Machine-learning estimates, not calculations

With ML-estimated HSE06, we obtain for Si on As's site next to interstitial Co in zinc-blende GaAs a reaction energy gain for Si_As(-1) + Co_i(+1) → Si_As–Co_i(0) of 0.48 eV.

Calculations on the Be_i-N_i pair in wurtzite AlN with ML-estimated HSE06 yield an energy gain upon Be_i(0) + N_i(-3) → Be_i–N_i(-3) of 1.39 eV.

Calculations on the nearest-neighbour configuration of substitutional P on the O site and Si on the O sublattice in alpha-BeO with surrogate HSE06 yield a fixed-charge binding energy (q = +1) of 3.94 eV.

With ML-predicted HSE06, we obtain for Zn on the Al site beside a C_O substitution in rhombohedral LaAlO3 a reaction energy gain for C_O(+6) + Zn_Al(-1) → C_O–Zn_Al(+5) of 1.88 eV.

Calculations on a nearest-neighbor pair of phosphorus substituting for oxygen and sodium at a hafnium site in monoclinic HfO2 (space group P21/c) with surrogate HSE06 yield a binding energy of the +2 complex of 4.51 eV.

Calculations on Mn at a site normally held by Hf and the Zr vacancy on neighbouring sites in HfZrO4 (space group Pc) (an ordered alloy) with surrogate HSE06 yield a binding energy (attraction positive) for Mn_Hf(0) + v_Zr(0) → Mn_Hf–v_Zr(0) of 0.59 eV.

Calculations on the 1NN complex of the Se_O substitutional defect with Cl at a site normally held by O in wurtzite ZnO with ML-predicted HSE06 yield a charge-conserving binding energy for Cl_O(+1) + Se_O(0) → Cl_O–Se_O(+1) of -0.04 eV.

With ML-HSE06, we obtain for the Na_Ga-V_Ga complex in zinc-blende GaP (space group F-43m) a binding energy of the pair in charge state -1 of 1.37 eV.

With estimated HSE06, we obtain for a nearest-neighbor pair of Zr on the Ga site and Nb replacing a Ga atom in wurtzite GaN a charge-conserving binding energy for Nb_Ga(+2) + Zr_Ga(+1) → Nb_Ga–Zr_Ga(+3) of -0.76 eV.

With ML-predicted HSE06, we obtain for the S_O-Zn_Al complex in α-Al2O3 a charge-conserving binding energy for S_O(+2) + Zn_Al(+1) → S_O–Zn_Al(+3) of 2.77 eV.

Calculations on Ga on the P site next to a Cu interstitial in zinc-blende InP with estimated HSE06 yield a binding energy (positive if they attract) (Ga_P(0) + Cu_i(+1) → Ga_P–Cu_i(+1)) of 0.39 eV.

With ML-estimated HSE06, we obtain for the Cl_O-Ta_Ga complex in β-Ga2O3 an equilibrium binding energy at the host's own trapped hole's level of -1.13 eV.

With ML-HSE06, we obtain for Ni substituting for Si next to interstitial K in diamond cubic Si (space group Fd-3m) an energy gain upon Ni_Si(-1) + K_i(+1) + e⁻ → Ni_Si–K_i(-1) of 0.76 eV.

Calculations on O on C's site next to Pt on C's site in 4H-SiC with ML-estimated HSE06 yield a pair binding energy for a Fermi level at the conduction band's bottom of 1.46 eV.

Calculations on the C_O-Li_In complex in bixbyite In2O3 (space group Ia-3) with ML-estimated HSE06 yield a reaction energy gain for C_O(+6) + Li_In(-2) → C_O–Li_In(+4) of 5.24 eV.

With surrogate HSE06, we obtain for Hf on Si's site next to Nb on Si's site in α-quartz SiO2 a reaction energy gain for Hf_Si(0) + Nb_Si(-1) → Hf_Si–Nb_Si(-1) of 0.64 eV.

With surrogate HSE06, we obtain for a H_i interstitial next to a Mn interstitial in crystalline InGaZnO4, with Ga and Zn ordered in rows a binding energy of the +4 complex of -0.78 eV.

With ML-HSE06, we obtain for arsenic replacing a lanthanum atom paired with substitutional silicon on the oxygen sublattice in hexagonal La2O3 an energy released by the reaction As_La(-4) + Si_O(-2) → As_La–Si_O(-6) of 0.56 eV.

With ML-HSE06, we obtain for Ga on Si's site next to Sn on Si's site in SiGe, ordered as zinc blende (the real alloy is random) a binding energy (positive if they attract) (Ga_Si(-1) + Sn_Si(0) → Ga_Si–Sn_Si(-1)) of -0.02 eV.

Calculations on the Mg-on-Sn substitution directly beside a single Al atom replacing Sn in rutile SnO2 with ML-estimated HSE06 yield a binding energy at E_F = the valence band's top of 0.74 eV.

With ML-HSE06, we obtain for Sb on the Ge site beside a Ba_Ge substitution in hexagonal GeO2 a Fermi-level-dependent binding energy at the host's own trapped hole's level of -0.65 eV.

With surrogate HSE06, we obtain for a Zn atom at an interstitial site beside a vacant S site in zinc-blende ZnS a binding energy at E_F = the conduction band's bottom of 1.81 eV.

With surrogate HSE06, we obtain for the nearest-neighbour configuration of the P-on-Si substitution and a single Ag atom replacing Si in hafnon, HfSiO4 a charge-conserving binding energy for Ag_Si(-3) + P_Si(-3) → Ag_Si–P_Si(-6) of -1.8 eV.

Calculations on one Si atom in place of a host O atom with Zn at a site normally held by Si as its nearest neighbour in Si2N2O (space group Cmc21) with ML-HSE06 yield a binding energy (positive if they attract) (Si_O(+2) + Zn_Si(0) → Si_O–Zn_Si(+2)) of 6.48 eV.

With ML-HSE06, we obtain for Lu at a site normally held by Ga and a vacancy on the As sublattice side by side in CuAu-type InGaAs2 (an ordered alloy) an energy gain upon Lu_Ga(0) + v_As(+1) → Lu_Ga–v_As(+1) of 0.43 eV.

With ML-HSE06, we obtain for the N_O-W_Zr complex in monoclinic ZrO2 a complex binding energy for total charge -2 of -0.08 eV.

Calculations on Hf on W's site next to interstitial Co in 2H-WSe2 (space group P63/mmc) with estimated HSE06 yield a binding energy (positive if they attract) (Fermi level at the valence band's top) of 0.49 eV.

With surrogate HSE06, we obtain for Y occupying one W site in the first coordination shell of the Ta-on-W substitution in 2H-WS2 (space group P63/mmc) a binding energy (positive if they attract) (Ta_W(-1) + Y_W(0) + h⁺ → Ta_W–Y_W(0)) of 0.34 eV.